Compound  Space group  Theory  Shear modulus [GPa]
AsH12C12N7F8  C2/c  ML-r²SCAN+rVV10  7.1
Ca2YbAl2O6  R-3m  ML-r2SCAN  59
Ta3BeB5  R32  ML-r2SCAN  233
orthorhombic CaFe3SnAuO9  Pmc21  ML-r²SCAN+U  70
monoclinic Al3CrO6  P21/m  ML-r2SCAN  106
triclinic Mg2TaBO6  P-1  ML-r2SCAN  81
rhombohedral Zr5C3As2  R-3m  ML-r2SCAN  112
hexagonal DyCuCd  P-62m  ML-PBEsol  29.6